Q: What does ML-r²SCAN with HSE06 band edges give for an O dopant on an As site (O_As) in monoclinic MgHgAs4 in C2, #5 (remark: further charges may be stable)?
A: The ε(1+/0) − E_v is 0.47 eV.

Q: What does ML-r²SCAN+rVV10 with HSE06 band edges give for Cd on the Mg site (Cd_Mg) in tetragonal CdMgSe2 in P-4m2, #115 (in the growth limit that most favours this defect) (remark: further charges may be stable)?
A: The defect formation energy at mid-gap is -0.03 eV.

Task: estimate the ML-r²SCAN+rVV10 result for the ZrSi2(010) (Cmcm)/WS2(0001) (P6_3/mmc) interface, coincidence cell 2 (remark: this method failed a lab check).
Answer: work of separation W_sep 1.17 J/m²

Q: What does ML-HSE06 + spin-orbit coupling give for In0.25Ga0.75As/In0.375Ga0.625As0.5P0.5, coherently strained to (110)-oriented GaP (remark: this method failed a lab check)?
A: The conduction-band edge of In0.375Ga0.625As0.5P0.5 above that of In0.25Ga0.75As is 0.12 eV.

Q: What does an ML model of the study of a defect (r²SCAN+rVV10, against HSE06's band edges) give for an Al dopant on a Ge site (Al_Ge) in orthorhombic germanium diselenide in Fdd2, #43 (remark: further charges may be stable)?
A: The E_form (mid-gap Fermi level, growth conditions favoring the defect) is 0.29 eV.

Q: What does ML-r2SCAN meta-GGA give for monoclinic RbTaS5 in P2_1/c, #14?
A: The estimated E_g is 1.82 eV.

Q: What does ML-HSEsol give for tetragonal Rb2Ge2 in P4/mmm, #123?
A: The static dielectric constant ε_0 is 10.6.

Task: estimate the ML-r²SCAN+rVV10 with HSE06 band edges result for C(110) (diamond type) with a Sn(100) overlayer.
Answer: φ_Bn 4.15 eV

Q: What does ML-r²SCAN with HSE06 band edges give for ScAs in contact with O-terminated diamond(001) (remark: this method failed a lab check)?
A: The φ_Bn is 3.50 eV.

Task: estimate the ML model of a dielectric-dependent hybrid + spin-orbit coupling result for PbZr0.75Sn0.25O3/PbSnO3, coherently strained to (001)-oriented LaInO3 (remark: this method failed a lab check).
Answer: conduction-band edge of PbSnO3 above that of PbZr0.75Sn0.25O3 -0.72 eV

Task: estimate the ML-r2SCAN meta-GGA result for orthorhombic BiFe2NbO8 in Cmmm, #65.
Answer: static dielectric constant ε_0 43.0

Q: What does ML-r2SCAN meta-GGA give for the interface between Ta3Bi and ZrO2 (remark: a learned potential made the glass; this method failed a lab check)?
A: The effective metal work function is 4.11 eV.

Task: estimate the ML-r2SCAN meta-GGA result for hexagonal Ti4AsN3 in P6_3/mmc, #194.
Answer: plasma energy 2.90 eV

Q: What does ML-r2SCAN meta-GGA give for orthorhombic SrPd in Cmcm, #63?
A: The shear modulus is 19.6 GPa.

Q: What does ML-HSE06 hybrid DFT give for tetragonal W3Mo2O15 in P4_2/ncm, #138?
A: The estimated E_g is 2.28 eV.

Q: What does ML-r²SCAN+rVV10 give for the RbLaSe2(0001) (R-3m)/MgPSe3(0001) (R-3) interface (remark: this method failed a lab check)?
A: The work of separation W_sep is 0.18 J/m².